Values estimated by a neural network for possibly hypothetical materials (not calculations).

sodium metagermanate (Cmc2_1, orthorhombic), interchange of one Na atom and one Ge atom, charge: 0; ML-r²SCAN; energy to exchange two nearby atoms: 3.41 eV
Ti2MnPd (P4/mmm), Pd and Mn on each other's sites, charge: 0; ML-r²SCAN; energy to exchange two nearby atoms: 0.25 eV
Al3PSe3 (Pmm2, orthorhombic), interchange of one Al atom and one P atom, charge: 0; ML-r2SCAN+rVV10; energy to exchange two nearby atoms: 3.22 eV
Gd7Si2Te2 (Imm2, orthorhombic), interchange of one Si atom and one Te atom, charge: 0; ML-r²SCAN; energy to exchange two nearby atoms: 0.48 eV
InAu6Mg (I4/mmm, tetragonal), interchange of one In atom and one Au atom, charge: 0; ML-r²SCAN; energy to exchange two nearby atoms: 0.26 eV
Sn2Ca3O7 (Cmcm, orthorhombic), interchange of one Sn atom and one Ca atom, charge: 0; ML-r²SCAN; energy to exchange two nearby atoms: 2.44 eV
Li3VO4 (C2/c), Li and V on each other's sites, charge: 0; ML-r²SCAN; energy to exchange two nearby atoms: 2.92 eV
Ba2CePuO6 (P21/c), Ba and Pu on each other's sites, charge: 0; ML-r²SCAN; energy to exchange two nearby atoms: 2.80 eV
CdSiSeO6 (P-31c), Si and Se on each other's sites, charge: 0; ML-r²SCAN; energy to exchange two nearby atoms: 1.35 eV
NbNSb (Pmma, orthorhombic), interchange of one Nb atom and one N atom, charge: 0; ML-r²SCAN; energy to exchange two nearby atoms: 7.19 eV
P2ZrO5 (Fddd, orthorhombic), interchange of one Zr atom and one P atom, charge: 0; ML-r2SCAN+U; energy to exchange two nearby atoms: 2.97 eV
Ga6MnY2 (Fm-3m, cubic), interchange of one Ga atom and one Y atom, charge: 0; ML-r²SCAN; energy to exchange two nearby atoms: 2.97 eV
BIrPt (I-43m, cubic), interchange of one B atom and one Ir atom, charge: 0; ML-r²SCAN; energy to exchange two nearby atoms: 3.52 eV
Sc2Hg4Bi3S2O (P4/mmm), Bi and Sc on each other's sites, charge: 0; ML-r²SCAN; energy to exchange two nearby atoms: 1.98 eV
BeMg2C (P6_3/mmc, hexagonal), interchange of one Mg atom and one Be atom, charge: 0; ML-r²SCAN; energy to exchange two nearby atoms: 1.83 eV
Ba3Y2Cu2PdO10 (C2/m), Cu and Pd on each other's sites, charge: 0; ML-r²SCAN; energy to exchange two nearby atoms: 1.05 eV